Task: estimate the ML-RPBE result for the (01-12) surface of Zr13Pd11Cu2Pb13 (R3).
Answer: RPBE Ead(OH) -1.52 eV

Task: estimate the ML-r²SCAN+rVV10 result for amorphous Ir54Al25Ti21 oxynitride with 37% N (remark: a learned potential made the glass).
Answer: gravimetric density 7.52 g/cc

Q: What does ML-r2SCAN give for LaCu4AsP2 (I4_1/amd)?
A: The ωp is 3.26 eV.

Task: estimate the ML-r2SCAN result for melt-quenched amorphous Al-Ta-Ga-O (cation ratio Al:Ta:Ga = 45:32:23) (remark: a learned potential made the glass).
Answer: ΔEf -2.88 eV per atom

Q: What does ML-r2SCAN give for BaCa3Rh (P6_3/mmc)?
A: The predicted band gap is 0.00 eV.

Q: What does ML-r²SCAN+rVV10 give for a dilute Pt solute in Sb (elemental antimony) (R-3m)?
A: The heat of solution ΔH_sol from the pure element is 0.11 eV.

Q: What does ML-r²SCAN+rVV10 with HSE06 band edges give for Ni on Mg's site in MgCd2ZnSe4 (I-4) (in the growth that favours it most) (remark: further charges may be stable)?
A: The formation energy ΔEf with the Fermi level at the center of the bandgap is 0.54 eV.

Task: estimate the ML-r²SCAN+rVV10 result for CuTi2SbO6 (Amm2).
Answer: formation enthalpy -2.40 eV per atom